Values estimated by a neural network for materials that may not exist.

With ML-DFT (r2SCAN), we obtain for La$_{2}$CoCuAg intermetallic (P2$_{1}$/m, no. 11) a phonon-limited resistivity at 300 K of 97 μΩ cm. With ML-PBEsol + SOC, we obtain for the barium palladium phosphide BaPdP$_{2}$ (Cmcm, no. 63) a phonon-limited resistivity at 300 K of 35 μΩ cm. Calculations on the niobium copper silicide Nb$_{3}$Cu$_{4}$Si$_{4}$ (Immm, no. 71) with ML-DFT (r2SCAN) yield a phonon-limited resistivity at 300 K of 46 μΩ cm. Calculations on FeSi$_{3}$Bi$_{5}$Pt$_{3}$W (P4/mmm, no. 123) with ML-DFT (r2SCAN) yield a phonon-limited resistivity at 300 K of 38 μΩ cm. Calculations on ZnFe$_{4}$SiPt$_{2}$ (F$\bar{4}$3m, no. 216) with ML-DFT-PBEsol yield a phonon-limited resistivity at 300 K of 20 μΩ cm. With ML-DFT (r2SCAN), we obtain for Y$_{4}$PdSn$_{3}$ intermetallic (Pmm2, no. 25) a phonon-limited resistivity at 300 K of 61 μΩ cm. Calculations on ThRh$_{2}$ intermetallic (P6$_{3}$/mmc, no. 194) with ML-DFT (r2SCAN) yield a phonon-limited resistivity at 300 K of 51 μΩ cm. Calculations on Y$_{4}$Hf$_{4}$S$_{3}$O$_{2}$ (I4/mmm, no. 139) with ML-PBEsol + SOC yield a phonon-limited resistivity at 300 K of 49 μΩ cm. Calculations on the aluminum indium osmium nitride AlIn$_{2}$OsN (P4/nmm, no. 129) with ML-PBEsol + SOC yield a phonon-limited resistivity at 300 K of 28 μΩ cm. With ML-DFT-PBEsol, we obtain for VAu intermetallic (Pmma, no. 51) a phonon-limited resistivity at 300 K of 41 μΩ cm. Calculations on Zr$_{6}$InBi intermetallic (Amm2, no. 38) with ML-PBEsol + SOC yield a phonon-limited resistivity at 300 K of 74 μΩ cm. Calculations on the lanthanum gold germanide La$_{2}$AuGe$_{3}$ (Imm2, no. 44) with ML-DFT (r2SCAN) yield a phonon-limited resistivity at 300 K of 69 μΩ cm. Calculations on ZrMoN2 (P63/mmc) with ML-DFT (r2SCAN) yield a phonon-limited resistivity at 300 K of 63 μΩ cm. With ML-DFT (r2SCAN), we obtain for LuHf$_{2}$MnAl$_{2}$Ga$_{3}$ (P4/mmm, no. 123) a phonon-limited resistivity at 300 K of 48 μΩ cm. With ML-DFT-PBEsol, we obtain for P$_{3}$Co$_{4}$Ge$_{2}$ (P$\bar{3}$m1, no. 164) a phonon-limited resistivity at 300 K of 23 μΩ cm. Calculations on Th6Ga6Ag6Bi5 (P-1) with ML-DFT (r2SCAN) yield a phonon-limited resistivity at 300 K of 81 μΩ cm. With ML-DFT-PBEsol, we obtain for the lanthanum rhodium boride La$_{2}$Rh$_{2}$B (C2/c, no. 15) a phonon-limited resistivity at 300 K of 125 μΩ cm. With ML-DFT-PBEsol, we obtain for LiY$_{2}$C$_{12}$S (P$\bar{3}$m1, no. 164) a phonon-limited resistivity at 300 K of 8 μΩ cm. Calculations on Ta2In2SnHAu12 (P-6m2) with ML-DFT-PBEsol yield a phonon-limited resistivity at 300 K of 36 μΩ cm. With ML-DFT (r2SCAN), we obtain for Sr9V2PbN4 (Pmm2, #25) a phonon-limited resistivity at 300 K of 69 μΩ cm. Calculations on Ni$_{5}$Ir intermetallic (C2/m, no. 12) with ML-PBEsol + SOC yield a phonon-limited resistivity at 300 K of 9 μΩ cm. Calculations on the sodium gallium germanide NaGaGe (P$\bar{3}$, no. 147) with ML-PBEsol + SOC yield a phonon-limited resistivity at 300 K of 92 μΩ cm. Calculations on Mn3As (Pm-3n) with ML-PBEsol + SOC yield a phonon-limited resistivity at 300 K of 116 μΩ cm. Calculations on TiTaCAs (P$\bar{3}$m1, no. 164) with ML-DFT (r2SCAN) yield a phonon-limited resistivity at 300 K of 25 μΩ cm.